Machine-learning estimates, not calculations

Q: What does estimated r²SCAN+rVV10 give for P63/mmc CuS(0001) on P63/mmc BN(0001) (remark: this method failed a lab check: work of separation)?
A: The ideal work of separation (W_sep) is 0.4 J m-2.

Q: What does estimated r²SCAN+rVV10 give for Fd-3m LaNi2(100) on Pm-3m VTc(111)?
A: The ideal work of separation (W_sep) is 3.7 J m-2.

Q: What does estimated r²SCAN+rVV10 give for a VP(101̄0)/Y₃TaO₇(110) stack (remark: this method failed a lab check: work of separation)?
A: The ideal work of separation (W_sep) is 1.23 J m-2.

Q: What does estimated r²SCAN+rVV10 give for an AuSn(101̄1)/hexagonal CdSe(101̄0) stack (remark: this method failed a lab check: work of separation)?
A: The ideal work of separation (W_sep) is 0.8 J m-2.

Q: What does estimated r²SCAN+rVV10 give for a MnIr(112)/SrTl(100) stack?
A: The ideal work of separation (W_sep) is 2.68 J m-2.

Q: What does estimated r²SCAN+rVV10 give for a PbZrO₃(100)/NdS₂(100) stack?
A: The ideal work of separation (W_sep) is 0.88 J m-2.

Task: estimate the estimated r²SCAN+rVV10 result for R-3 CaMgC2O6(10-14) on C2/m AlNbO4(20-1).
Answer: ideal work of separation (W_sep) 0.67 J m-2

Task: estimate the estimated r²SCAN+rVV10 result for a β-MoTe₂(001)/SrPd₅(101̄0) stack.
Answer: ideal work of separation (W_sep) 1.44 J m-2

Task: estimate the estimated r²SCAN+rVV10 result for a Hf₂S(101̄2)/HfRu(110) stack.
Answer: ideal work of separation (W_sep) 3.76 J m-2

Q: What does estimated r²SCAN+rVV10 give for Pm-3m TiRu(100) on Pnnm NiSb2(101)?
A: The ideal work of separation (W_sep) is 2.83 J m-2.

Task: estimate the estimated r²SCAN+rVV10 result for a PtCoO₂(011̄2)/YNiSb(110) stack (remark: this method failed a lab check: work of separation).
Answer: ideal work of separation (W_sep) 2.82 J m-2

Q: What does estimated r²SCAN+rVV10 give for a RuTe₂(100)/BaHBr(001) stack?
A: The ideal work of separation (W_sep) is 0.46 J m-2.

Task: estimate the estimated r²SCAN+rVV10 result for a TiH₂(101)/NiS(022̄1) stack.
Answer: ideal work of separation (W_sep) 1.88 J m-2

Q: What does estimated r²SCAN+rVV10 give for P3121 GeO2(10-11) on Fm-3m Cs2ZrCl6(100)?
A: The ideal work of separation (W_sep) is 0.29 J m-2.

Task: estimate the estimated r²SCAN+rVV10 result for a Cu₂GeTe₃(101)/VTc(111) stack.
Answer: ideal work of separation (W_sep) 3.36 J m-2

Task: estimate the estimated r²SCAN+rVV10 result for a CdCl₂(0001)/Au₂O₃(010) stack.
Answer: ideal work of separation (W_sep) 0.73 J m-2

Q: What does estimated r²SCAN+rVV10 give for a NdZn(110)/WSi₂(001) stack?
A: The ideal work of separation (W_sep) is 2.95 J m-2.

Task: estimate the estimated r²SCAN+rVV10 result for a MnSb(101̄0)/Ni₃Si(111) stack.
Answer: ideal work of separation (W_sep) 2.36 J m-2

Task: estimate the estimated r²SCAN+rVV10 result for P4/nmm SrTiN2(001) on I41/amd TiO2(112).
Answer: ideal work of separation (W_sep) 1.04 J m-2

Task: estimate the estimated r²SCAN+rVV10 result for a CsPbF₃(110)/tetragonal PbTiO₃(100) stack.
Answer: ideal work of separation (W_sep) 1.32 J m-2

Q: What does estimated r²SCAN+rVV10 give for a TbZn(111)/PdHg(101) stack?
A: The ideal work of separation (W_sep) is 2.59 J m-2.

Task: estimate the estimated r²SCAN+rVV10 result for a Hf₅Si₃(0001)/Ti₂AlN(0001) stack.
Answer: ideal work of separation (W_sep) 4.49 J m-2

Task: estimate the estimated r²SCAN+rVV10 result for P4/mmm NbRu(111) on Fm-3m Mg2Ge(110) (remark: this method failed a lab check: work of separation).
Answer: ideal work of separation (W_sep) 2.97 J m-2

Task: estimate the estimated r²SCAN+rVV10 result for a Li₂AgSb(100)/CaTe(100) stack.
Answer: ideal work of separation (W_sep) 0.93 J m-2

Task: estimate the estimated r²SCAN+rVV10 result for an IrO₂(110)/BeO(112̄0) stack (remark: this method failed a lab check: work of separation).
Answer: ideal work of separation (W_sep) 0.91 J m-2

Task: estimate the estimated r²SCAN+rVV10 result for a CsBr(100)/AlO₂H(100) stack.
Answer: ideal work of separation (W_sep) 0.39 J m-2

Q: What does estimated r²SCAN+rVV10 give for a Mo₂B(211)/YGe₃(001) stack?
A: The ideal work of separation (W_sep) is 3.11 J m-2.

Q: What does estimated r²SCAN+rVV10 give for I4/mcm V5Si3(100) on Fm-3m TiC(100)?
A: The ideal work of separation (W_sep) is 3.4 J m-2.

Q: What does estimated r²SCAN+rVV10 give for I4/mcm Ta2Ni(110) on Pnma GeS(100) (remark: this method failed a lab check: work of separation)?
A: The ideal work of separation (W_sep) is 3.28 J m-2.

Q: What does estimated r²SCAN+rVV10 give for a Cd(0001)/Sm₂O₂Se(011̄1) stack (remark: this method failed a lab check: work of separation)?
A: The ideal work of separation (W_sep) is 0.52 J m-2.

Q: What does estimated r²SCAN+rVV10 give for Hf(0001) on OsO₂(110) (rutile structure) (remark: this method has passed no lab check, and failed one on pairs that react)?
A: The separation work is 5.16 J m-2.

Q: What does estimated r²SCAN+rVV10 give for a Ta₂Ni(110)/V₂AlC(0001) stack?
A: The ideal work of separation (W_sep) is 5.68 J m-2.